# Values estimated by a neural network (not first-principles results)

Ni16Fe8Ti3La3B6 (Cmcm, No. 63) by ML-r2SCAN → predicted VBM–CBM gap 0.0 eV
ZnLiRbH4 (Cmcm, No. 63) by ML-r2SCAN → predicted VBM–CBM gap 4.1 eV
LiAuSe3 (Pm, No. 6) by ML-r2SCAN → predicted VBM–CBM gap 0.2 eV
W2NbY5O16 (P2/c, No. 13) by ML-PBEsol → predicted VBM–CBM gap 2.9 eV
Sr3Ag2Br8 (C2/m, No. 12) by ML-r2SCAN+rVV10 → predicted VBM–CBM gap 3.5 eV
GaYS (P3m1, No. 156) by ML-r2SCAN+rVV10 → predicted VBM–CBM gap 0.0 eV
Pt3Y2Ca (P4/mmm, No. 123) by ML-r2SCAN → predicted VBM–CBM gap 0.0 eV
AuSBr (P-1, No. 2) by ML-rev-vdW-DF2 → predicted VBM–CBM gap 0.3 eV
Tl3Sc14LiSe21 (Pmmn, No. 59) by ML-LDA → predicted VBM–CBM gap 0.0 eV
Co3NiS4 (R-3m, No. 166) by ML-r2SCAN → predicted VBM–CBM gap 0.0 eV
Ir2BaAs2 (C2/c, No. 15) by ML-r2SCAN → predicted VBM–CBM gap 0.0 eV
V4RaO11 (Cmc21, No. 36) by ML-r2SCAN+U → predicted VBM–CBM gap 2.3 eV
LaYTa4Nb2N12 (P4/mmm) by ML-r2SCAN+rVV10 → predicted VBM–CBM gap 0.0 eV
Cu4Sb3In (P-6m2, No. 187) by ML-r2SCAN → predicted VBM–CBM gap 0.0 eV
BiTlP2S6 (P42/m, No. 84) by ML-r2SCAN+rVV10 → predicted VBM–CBM gap 1.9 eV
Li2Mg2PAs (I-42d) by ML-r2SCAN+rVV10 → predicted VBM–CBM gap 1.9 eV
GaFe6As (Pmma, No. 51) by ML-r2SCAN → predicted VBM–CBM gap 0.0 eV
Pd9Nb2Sc (Pmmn, No. 59) by ML-r2SCAN → predicted VBM–CBM gap 0.0 eV
Ba3TiSe5 (I4/mcm) by ML-r2SCAN+rVV10 → predicted VBM–CBM gap 1.3 eV
AlBiSe3 (Cm, No. 8) by ML-optB86b-vdW → predicted VBM–CBM gap 1.0 eV
BaLaScZrO6 (P21) by ML-r2SCAN → predicted VBM–CBM gap 4.3 eV
Zn3CrSe8 (R-3m) by ML-r2SCAN+rVV10 → predicted VBM–CBM gap 0.0 eV
BiPO6FI (P21/c, No. 14) by ML-r2SCAN+rVV10 → predicted VBM–CBM gap 3.7 eV
VTa5O15 (P-1, No. 2) by ML-r2SCAN → predicted VBM–CBM gap 2.6 eV
Al4InAs5 (Imm2, No. 44) by ML-r2SCAN+rVV10 → predicted VBM–CBM gap 1.7 eV
N2H9GaAs2O8 (Fdd2, No. 43) by ML-r2SCAN → predicted VBM–CBM gap 4.5 eV
NbMo2O6 (P21/c) by ML-r2SCAN+U+rVV10 → predicted VBM–CBM gap 0.6 eV
HgThAsO4N (P21/c) by ML-r2SCAN → predicted VBM–CBM gap 3.0 eV
Nb4V4B3P4C (I-4) by ML-r2SCAN → predicted VBM–CBM gap 0.0 eV
CrTi2Se (R3m, No. 160) by ML-r2SCAN → predicted VBM–CBM gap 0.0 eV
Zn3MgCa2 (P63/mmc, No. 194) by ML-r2SCAN → predicted VBM–CBM gap 0.0 eV
WGa10In6Zn16O43 (P-4, No. 81) by ML-r2SCAN → predicted VBM–CBM gap 1.8 eV